Machine-learning estimates, not calculations

| crystal | symmetry | case | functional | remark | result |
|---|---|---|---|---|---|
| HfO2 (hafnia) | Pca21 | Lu_Hf–Na_i center | ML-HSE06 | shallow levels aren't counted | transition level above valence band (0/-2) 5.72 eV |
| hexagonal gallium nitride | - | O_N–Cr_i center | ML-HSE06 | shallow levels aren't counted | transition level above valence band (+1/0) 3.17 eV |